# Machine-learning estimates for possibly hypothetical materials (not calculations)

Within ML-r2SCAN+rVV10, bilayer SnNBr (remark: this method failed a lab check) is found to have a W_sep of 0.226 J m-2.
Within ML-r2SCAN+rVV10, bilayer LuBiTe3 (remark: this method failed a lab check) is found to have a W_sep of 0.283 J m-2.
bilayer Bi2Te2S was studied in ML-r2SCAN+rVV10 (remark: this method failed a lab check), where its W_sep equals 0.289 J m-2.
Within ML-r2SCAN+rVV10, bilayer VCl2 (remark: this method failed a lab check) is found to have a W_sep of 0.203 J m-2.
bilayer NbMoS4 was studied in ML-r2SCAN+rVV10 (remark: this method failed a lab check), where its W_sep equals 0.379 J m-2.
Within ML-r2SCAN+rVV10, bilayer MnPS4 (remark: this method failed a lab check) is found to have a W_sep of 0.256 J m-2.
Within ML-r2SCAN+rVV10, bilayer CrNCl3 (remark: this method failed a lab check) is found to have a W_sep of 0.161 J m-2.
bilayer In2Si4O11 was studied in ML-r2SCAN+rVV10 (remark: this method failed a lab check), where its W_sep equals 0.312 J m-2.
Within ML-r2SCAN+rVV10, bilayer Ti2Se (remark: this method failed a lab check) is found to have a W_sep of 0.481 J m-2.
bilayer Sb2TeSe2 was studied in ML-r2SCAN+rVV10 (remark: this method failed a lab check), where its W_sep equals 0.311 J m-2.
Within ML-r2SCAN+rVV10, bilayer PdTe (remark: this method failed a lab check) is found to have a W_sep of 0.761 J m-2.
Within ML-r2SCAN+rVV10, bilayer V2Te2O7F2 (remark: this method failed a lab check) is found to have a W_sep of 0.795 J m-2.
bilayer LuOBr was studied in ML-r2SCAN+rVV10 (remark: this method failed a lab check), where its W_sep equals 0.272 J m-2.
bilayer LiOH was studied in ML-r2SCAN+rVV10 (remark: this method failed a lab check), where its W_sep equals 0.307 J m-2.
bilayer ZrI5 was studied in ML-r2SCAN+rVV10 (remark: this method failed a lab check), where its W_sep equals 0.201 J m-2.
Within ML-r2SCAN+rVV10, bilayer PbAs2Se4 (remark: this method failed a lab check) is found to have a W_sep of 0.323 J m-2.
bilayer ThNBr was studied in ML-r2SCAN+rVV10 (remark: this method failed a lab check), where its W_sep equals 0.368 J m-2.
Within ML-r2SCAN+rVV10, bilayer AcSe3 (remark: this method failed a lab check) is found to have a W_sep of 0.324 J m-2.
Within ML-r2SCAN+rVV10, bilayer CuC2PH2Br (remark: this method failed a lab check) is found to have a W_sep of 0.236 J m-2.
bilayer InS was studied in ML-r2SCAN+rVV10 (remark: this method failed a lab check), where its W_sep equals 0.244 J m-2.
bilayer PuBr2 was studied in ML-r2SCAN+rVV10 (remark: this method failed a lab check), where its W_sep equals 0.222 J m-2.
Within ML-r2SCAN+rVV10, bilayer V2GeSe6 (remark: this method failed a lab check) is found to have a W_sep of 0.334 J m-2.
Within ML-r2SCAN+rVV10, bilayer MnGa2S4 (remark: this method failed a lab check) is found to have a W_sep of 0.298 J m-2.